Surrogate-model predictions for possibly hypothetical materials (not simulated directly)

an ML model of the study of a defect (r2SCAN+rVV10, against HSE06's band edges) predicts that P on Ge's site in MgGeSb2 (I-42d) (remark: further charges may be stable) has a ΔH_f of the defect at E_F = E_VBM + E_g/2 in its most favorable growth limit of 1.26 eV. ML-r2SCAN+rVV10 gives a (111)-oriented surface of cubic La3MgO (Pm-3m) a surface energy of 1.12 J m-2. ML-r2SCAN+rVV10 gives Cs9Ta4AsS25 (Pmma) an effective mass of a hole (m*_h) of 7.1 m_e. ML-r2SCAN+rVV10 gives the monolayer SnS2/Co(10-10) interface an unrelaxed work of separation W_sep of 5.77 J m-2. ML-r2SCAN with HSE06 band edges predicts that O-terminated diamond(111) covered by ScGa (remark: this method failed a lab check) has an electron injection barrier of 3.89 eV. ML-DD-RSH-CAM with spin-orbit coupling gives rhombohedral RbAgF2 (R-3m) a predicted E_g of 7.02 eV. ML-r2SCAN predicts that a (010)-oriented surface of orthorhombic Tl5SbO5 (Cmc21) has an ionisation energy of 4.81 eV. ML-r2SCAN+rVV10 with HSE06 band edges predicts that monolayer PtSe2 on VTe2 (remark: this method failed a lab check) has an electron injection barrier of 0.81 eV.